CsCdInBr4 in P21/m, #11
functional: ML-r²SCAN+rVV10
estimated electronic band gap: 3.19 eV

Eu3Au2N6 in I4/mmm, (103) surface
functional: ML-r²SCAN
energy of hydrogen adsorption with the regularized-restored SCAN (r²SCAN) functional: -0.92 eV

SrCu2(TeO3)2Cl2 in P21, #4
functional: ML-r²SCAN
remark: without LO-TO splitting
ω_max(Γ): 764 cm-1

C16H32Cl2Ga2N2O2 in P-1, #2
functional: ML-r²SCAN+rVV10
average electron effective mass: 5.8 m₀

(CaO)0.591(HfO2)0.373(La2O3)0.036 glass
functional: ML-r²SCAN with HSE06's shift
remark: a learned potential made the glass; this method failed a lab check
estimated Tauc gap energy ET: 5.31 eV

Na3LaAs2 in Pmn21, (110) surface
functional: ML-r²SCAN
valence band maximum below the vacuum level: 2.87 eV

La3HfPt4 in P4/mmm
functional: ML-r²SCAN
ωp: 4.76 eV

Ge25Si13S62 glass
functional: ML-r²SCAN+D3
remark: a learned potential made the glass
formation energy per atom (ΔEf): -0.40 eV per atom